All values below are estimates from a machine-learned model of what the named method would give, not calculations or measurements. Some random noise has been added.

System: O on Ge's site next to interstitial Ni in zinc-blende SiGe (F-43m, an ordered alloy); functional: ML-predicted HSE; association energy (neutral pair from neutral constituents, positive = bound): about 1.9 eV.
For the interstitial detachment energy (cost of moving the added interstitial far from the cluster, all species neutral) of Si containing a single S interstitial attached to the dopant-decorated vacancy Ga4V, ML-predicted HSE yields 5.9 eV.
We report the ML-predicted HSE pairing energy for neutral pair from neutral constituents (energy cost of separating the pair) for the complex formed by a substitutional Be impurity at the Si site and an O interstitial defect (Be_{Si}–O_{i}) in zincblende Si0.5Ge0.5 (long-range-ordered alloy) as about 0.8 eV.
For reference, the ML-predicted HSE stepwise interstitial binding energy for the defect in diamond cubic silicon made by adding Ni at an interstitial site to a vacant site bordered by four N in substitutional positions (remark: all defects neutral) is about 1.3 eV.
According to ML-predicted HSE, the complex binding energy (positive if bound) for neutral pair from neutral constituents for the Ni–Pt complex (Ni_i–Pt_i) in Ge equals about 0.76 eV.
The ML-predicted HSE value of the interstitial detachment energy (cost of moving the added interstitial far from the cluster, all species neutral) for one Ni atom in an interstitial position added to a vacancy whose nearest neighbours include four Zn in diamond-cubic germanium is 1.2 eV.
The ML-predicted HSE prediction for the interstitial-to-cluster binding energy of Nb at an interstitial site trapped by the vacancy-centred Se3V cluster in Ge (remark: all defects neutral) is 2.2 eV.
The value we adopt for the ML-predicted HSE E$_{bind}$ for neutral pair from neutral constituents (> 0 is attractive) of a defect pair of Si-site vanadium and a vacancy on the Si sublattice in zinc-blende Si$_{0.5}$Ge$_{0.5}$ (F$\bar{4}$3m, cubic, ordered arrangement of the alloy atoms) is 2.63 eV.
The ML-predicted HSE result for the binding energy Eb for neutral defects (> 0 is attractive) of Cd at a substitutional site adjacent to a Pt interstitial in Ge is 1.4 eV.
Property: pair binding energy (neutral pair from neutral constituents, > 0 is attractive); system: a pair made of Ge-site Li and the W interstitial in zinc blende Si0.5Ge0.5 (an ordered alloy); ML-predicted HSE value: 2.19 eV.
For Ru at an interstitial site complexed with a substitutional Ba dopant (Ru(i)–Ba(Si)) in silicon, the binding energy of the complex for neutral pair from neutral constituents (positive = bound) expected from ML-predicted HSE is about 2.7 eV.
Using ML-predicted HSE, we find that the binding energy (positive if they attract) (between neutral defects) for a Be-on-Si substitution adjacent to a Ru-on-Si substitution in zinc-blende Si$_{0.5}$Ge$_{0.5}$ (compositionally ordered alloy) is 0.22 eV.
The value we adopt for the ML-predicted HSE E_bind for neutral pair from neutral constituents (> 0 is attractive) of Se on Si's site next to interstitial O in diamond cubic Si (Fd-3m) is about 0.95 eV.
